A fitted model's guesses (not simulated directly):

With ML-r2SCAN+rVV10, we obtain for amorphous Sb22Si9Se69 (remark: a learned potential made the glass) a ΔEf of -0.2 eV atom⁻¹. With ML-r2SCAN+rVV10, we obtain for La2CuAlSe5 (space group Cmc21) an average lattice thermal conductivity κL at 300 K without isotope scattering (Boltzmann transport equation, r2SCAN) of 1.5 W/mK. With ML-r2SCAN with HSE06 band edges, we obtain for the O-terminated diamond(111)/dicobalt phosphide interface (remark: this method failed a lab check) a φBn of 3.5 eV. With ML-r²SCAN, we obtain for Pb2GaSbSe5 (space group Pnma) (remark: without LO-TO splitting) an ω_max(Γ) of 260 cm⁻¹. With ML-r2SCAN+rVV10, we obtain for AuSb₂H₄F₁₆ (space group P1, triclinic) a predicted E_gap of 1.5 eV. Calculations on a Ti atom occupying an O lattice site (Ti_O) in BiBaO₂Cl (space group Cmcm, orthorhombic) with ML-DD-RSH-CAM (remark: further charges may be stable) yield a trap level Et − Ev (0/-) of 3.9 eV. Calculations on Be₉CuO₁₀ (space group C2/m, monoclinic) with ML-HSE06 yield an optical permittivity ε_opt of 3.1. Calculations on amorphous Ge28Sb11S31Te30 with ML-r2SCAN+rVV10 (remark: a learned potential made the glass) yield an E of 22 GPa.